Learned estimates of DFT results for possibly hypothetical materials

| Formula | Method | Electron barrier [eV] |
|---|---|---|
| Ga2O3(11−20) (corundum structure) with a NiAl(110) overlayer | ML-r²SCAN+rVV10 with HSE06 band edges | 0.46 |
| Ag(001) on Mg-ended KMgF3(001) (cubic perovskite structure) | ML-r²SCAN+rVV10 with HSE06 band edges | 4.44 |